Surrogate-model predictions

We ran ML-predicted r2SCAN+rVV10 on ZrB2 (0001) (P6/mmm) deposited on ScPt3 (111) (Pm-3m) and found that its interfacial work of separation is 5.01 J/m2.
We ran ML-predicted r2SCAN+rVV10 on a film of Ni (001) on TaSi2 (10−11) (C40 type) (remark: this method has passed no lab check, and failed one on pairs that react) and found that its interfacial work of separation is 4.68 J/m2.
We ran ML-predicted r2SCAN+rVV10 on Al (111) (Fm-3m) deposited on YCo5 (0001) (P6/mmm) and found that its interfacial work of separation is 4.69 J/m2.
When Ta4AlC3 (0001) (P6_3/mmc) deposited on Pt3Ge (101) (I4/mcm) is calculated with ML-predicted r2SCAN+rVV10, the interfacial work of separation is 5.03 J/m2.